Neural-network predictions for real and hypothetical materials.

ML-r²SCAN run on YRu11Zn (C2/m) finished: lowest-energy plasmon = 11.3 eV
ML-r2SCAN+rVV10 shifted to the HSE06 gap run on In(SO3)Cl (Pbca) finished: index of refraction along c at a wavelength of 589 nm = 1.84
ML-r²SCAN run on Ca2MgPt4Sn3 (P-4m2) finished: reflectivity for light of wavelength 550 nm = 57.1 %
ML-r²SCAN run on Ca2AuGa (P4/mmm) finished: reflectivity for light of wavelength 550 nm = 57.9 %
ML-r2SCAN with spin–orbit coupling run on BaNiSn2O6 (C2/c) finished: valence-band spin-splitting energy = 0.00 meV
ML-r2SCAN+rVV10 run on Hg3Cd2Te5 (R3m) finished: P-wave velocity VP = 2.91 km s⁻¹
ML-r2SCAN+rVV10 run on Na(110) on Ni2Si(100) (Co2Si structure) (remark: this method failed a lab check) finished: adhesion energy Wad (capped at twice the metal's surface energy) = 0.54 J/m²
ML-r2SCAN+rVV10 run on NaSc2PSe2 (P-3m1) finished: total magnetic moment per atom = 0.000 μB per atom
ML-r²SCAN run on BaRhAl2 (Ama2) finished: lowest-energy plasmon = 11.3 eV
ML-r²SCAN run on La4Si2O8NF (P21) finished: density ρ = 5.61 g/cm^3
ML-r²SCAN run on CaPtAuSi2 (I-4m2) finished: interband ε2 at 1 eV = 26.0
ML-r2SCAN+rVV10 run on Tl2PtCl6(110) [Fm-3m]/La2O3(110) [Ia-3] stack finished: closest atomic contact across the interface = 2.59 angstrom
ML-r²SCAN run on MgSc2C (R-3m) finished: width of the photon-energy range with hyperbolic dispersion = 0.000 eV
ML-r²SCAN run on Zr2Ti3Ga6Ru6 (P-3m1) finished: interband ε2 at 1.5 eV = 27.2
ML-r2SCAN+rVV10 run on K2MnAs2S6 (P-3) finished: ΔE(VB1–VB2) = 0.078 eV
ML-r2SCAN+rVV10 with HSE06 band edges run on AgInTe2(001) [I-42d] with a MgSe2(100) [Pa-3] overlayer finished: Ec(MgSe2) - Ec(AgInTe2) = 1.17 eV
ML-r²SCAN run on Y3Zr2Al3 (Immm) finished: 33 component of the elastic stiffness tensor in Voigt notation = 115 GPa
ML-r2SCAN+U+rVV10 run on CoThCl6 (P2/c) finished: magnon bandwidth W = 1.23 meV
ML-r2SCAN+rVV10 run on Cs5HgCl4 (P4/mmm) finished: spin-orbit-corrected cohesive energy E_coh = 2.82 eV per atom
ML-r2SCAN+rVV10 shifted to the HSE06 gap run on GaRhSe3 (R3m) finished: n(E ⊥ c) at 589 nm = 4.43
ML-r2SCAN+rVV10 run on CoTcBr6 (R-3) finished: valence-band density-of-states effective mass = 5.4 m_0
ML-r²SCAN run on Co3InSn2 (P6/mmm) finished: ratio of absorption cross-section to particle volume for a small sphere suspended in water at wavelengths of 700 to 1350 nm = 5.07 μm²/μm³
ML-r²SCAN run on LuCu6O8 (Fm-3m) finished: Poisson coefficient = 0.360
ML-HSE06 run on GdB3S6(110) (C2/c), from the bulk band edges finished: electron affinity χ = 3.89 eV
ML-r2SCAN with spin–orbit coupling run on K5HBr4 (I4/mmm) finished: valence-band spin-splitting energy = 0.00 meV
ML-r²SCAN run on Ca4MgAu3 (Pmmm) finished: unscreened intraband plasma energy = 5.36 eV
ML-r²SCAN run on Sr2PtAu3Ge4 (P-4m2) finished: λ × ρ0 = 14.0 ×10⁻¹⁶ Ω m²
ML-r²SCAN run on Ga3BAs4 (I-42m) finished: valence-band density-of-states effective mass = 0.77 m_0
ML-r²SCAN run on Y5Pd2Si (I4/mcm) finished: bulk modulus (K) = 69 GPa
ML-r2SCAN+rVV10 run on CsGeI2Br (Cm) finished: spin-orbit-corrected cohesive energy E_coh = 2.72 eV per atom
ML-r2SCAN+rVV10 run on Pt2SeS3 (C2/m), at 300 K finished: median relaxation time of heat-carrying phonons = 67 ps
ML-r²SCAN run on Ca3MgZn2Cu2 (P3m1) finished: reflectivity for light of wavelength 550 nm = 73.8 %